These calculated values have been blurred a little, so none is exact.

The approximate HSE06 functional places the binding energy (positive if they attract) (Sn_Ga(+1) + v_Ga(-1) → Sn_Ga–v_Ga(0)) for a pair made of Sn on the Ga site and a missing Ga atom (Sn_Ga–v_Ga) in ZB GaAs (remark: Sn_Ga–v_Ga can rearrange into a lower defect; v_Ga can rearrange into a lower defect) at about 0.21 eV.
In this work, the segregation energy (from the interior of Ge) for the GaAs/Ge(001) heterojunction with Bi replacing an interfacial Ge atom (0.78×10¹⁴ per cm²) at the approximate r2SCAN level is about 0.06 eV.
Checked the approximate r2SCAN lowest energy found relative to the nearest pair (charge -2, 4.53 Å apart) for a pair made of N on the O site and Y on the Hf site (N_O–Y_Hf) in hafnon (HfSiO4) and got -0.6 eV.
The entry for a pair made of a substitutional B dopant and a substitutional S dopant (B_C–S_C) in C (Fd-3m) records the approximate HSE06 binding energy (positive if they attract) (between neutral defects) as 5.09 eV.
Using approximate r2SCAN+rVV10 with HSE06 band edges, we find that the valence offset (film less substrate) for I41/amd HfSiO4(110) on Fm-3m CaTe(100) is about -4.5 eV.
With the approximate HSE06 functional, the binding energy (positive if they attract) (Fermi level at the host's own trapped hole's level) for Lu on Hf's site next to interstitial Cu in monoclinic HfO2 (P21/c) works out to 0.3 eV.
Using approximate r2SCAN, we find that the vacancy formation energy for Al migration by the vacancy mechanism in W (Im-3m, bcc, on W's site, paired with a vacancy of W) is about 3.17 eV.
Density functional theory with approximate HSE06 puts the segregation energy (from the interior of GaAs) for Bi in place of As at the interface of Al0.25Ga0.75As on GaAs(001) (1.56×10¹⁴ per cm²) at about 0.01 eV.
Here the upper bound on the migration barrier (within the (1 0 0) plane) for diffusion of interstitial Ar in θ-Al2O3 (net charge 0) is given by approximate r2SCAN as about 3.21 eV.
